These calculated values have been blurred a little, so none is exact

approximate DFT-HSE06 predicts that the Mg_Ga–Zn_Ga center in wurtzite GaN (space group #186) has a complex binding energy for Mg_Ga (q = -1) + Zn_Ga (q = 0) -> (Mg_Ga-Zn_Ga) (q = -1) (isolated defects minus complex) of 0.4 eV.

approximate DFT-HSE06 gives the F_S–W_Mo center in molybdenite (MoS2) (space group #194) a complex binding energy for F_S (q = +1) + W_Mo (q = 0) -> (F_S-W_Mo) (q = +1) (isolated defects minus complex) of -0.05 eV.

approximate DFT-HSE06 gives the Mg_C–Va_C center in C (space group #227) a complex binding energy for Mg_C (q = 0) + Va_C (q = 0) -> (Mg_C-Va_C) (q = 0) (isolated defects minus complex) of 8.7 eV.

approximate DFT-HSE06 predicts that the Mg_Al–N_O center in theta-Al2O3 has a (0/-) level relative to the valence band maximum of 1.78 eV.

approximate DFT-HSE06 predicts that the P_Si–F_i center in α-quartz SiO2 (space group #154) (remark: the host may rearrange around P_Si–F_i(-2); F_i can rearrange into a lower defect) has a complex binding energy for Fermi energy at the conduction band edge (isolated defects minus complex) of 0.08 eV.

approximate DFT-HSE06 predicts that C on O's site next to Ge on Ga's site in β-Ga2O3 (space group C2/m) has a complex binding energy for Fermi energy at the conduction band edge (isolated defects minus complex) of 1.99 eV.

approximate DFT-HSE06 gives C on O's site next to S on O's site in monoclinic HfO2 (space group P21/c) (remark: a level of C_O–S_O may be missing) a complex binding energy for C_O (q = +1) + S_O (q = 0) -> (C_O-S_O) (q = +1) (isolated defects minus complex) of 2 eV.

approximate DFT-HSE06 predicts that the As_Si–Va_C center in 4H-SiC has a complex binding energy for As_Si (q = +1) + Va_C (q = -2) -> (As_Si-Va_C) (q = -1) (isolated defects minus complex) of 2.58 eV.

approximate DFT-r2SCAN predicts that Be migration by the interstitial mechanism in ZnTe (space group F-43m) (zinc-blende, charge +2) has a three-dimensional migration energy of 0.38 eV.

approximate DFT-HSE06 gives the Hf_La–N_O center in A-La2O3 (remark: the host may rearrange around Hf_La–N_O(+6); Hf_La–N_O(+6) may not be converged; the host may rearrange around N_O(+5); N_O(+5) may not be converged) a complex binding energy for Hf_La (q = +1) + N_O (q = +5) -> (Hf_La-N_O) (q = +6) (isolated defects minus complex) of 0.43 eV.

approximate DFT-HSE06 gives Sc on Al's site next to Zr on Al's site in wurtzite AlN (space group P63mc) a complex binding energy for neutral pair from neutral constituents (isolated defects minus complex) of 0.06 eV.

approximate DFT-HSE06 gives Al on Hf's site next to Ti on Hf's site in HfZrO4 (space group Pc) (an ordered alloy) (remark: Al_Hf–Ti_Hf can rearrange into a lower defect) a complex binding energy for neutral pair from neutral constituents (isolated defects minus complex) of 0.28 eV.

approximate DFT-HSE06 predicts that Te on Si's site next to interstitial N in diamond cubic Si (space group Fd-3m) has a complex binding energy for Te_Si (q = +1) + N_i (q = 0) -> (Te_Si-N_i) (q = +1) (isolated defects minus complex) of 1.62 eV.

approximate DFT-r2SCAN predicts that diffusion of interstitial Pd in zinc-blende GaP (space group #216) (neutral) has a three-dimensional migration energy of 0.41 eV.

approximate DFT-HSE06 gives the Va_O–H_i center in monoclinic ZrO2 a complex binding energy for Va_O (q = -1) + H_i (q = -1) -> (Va_O-H_i) (q = -2) (isolated defects minus complex) of 0.55 eV.

approximate DFT-r2SCAN predicts that Co migration by the interstitial mechanism in LaAlO3 (space group R-3c) (rhombohedral, charge 0, unpaired electrons: 1) has a three-dimensional migration energy of 1.84 eV.